# Surrogate-model predictions for possibly hypothetical materials

Calculations on the monoclinic As2Te3(001)/cubic HfO2(110) interface with ML-r2SCAN+rVV10 with HSE06 band edges yield a band offset VBM(As2Te3) − VBM(HfO2) of 2.54 eV.